Output of a DFT surrogate for known or invented materials:

Hf$_{3}$V$_{10}$In$_{12}$Mo$_{2}$ (I4/m) was studied in ML-r2SCAN, where its cohesive energy equals 4.00 eV/atom. Within ML-r2SCAN+rVV10, Y$_{2}$Te$_{3}$ (R$\bar{3}$c) is found to have a predicted least direct gap with spin-orbit coupling of 1.51 eV. Within ML-HSE06, Cd$_{3}$CoRuO$_{6}$ (C2/c) is found to have an electronic polarisability of 19.0 Å³ per formula unit. The point defect Se$_\text{S}$ in LuCuB$_{3}$PbSe$_{5}$S (C2/c) (Δμ at the growth limit of lowest defect ΔH$_{f}$) was studied in ML-r2SCAN with HSE06 band edges (remark: further charges may be stable), where its formation energy with Fermi level at valence band top (charge 0) equals 0.00 eV.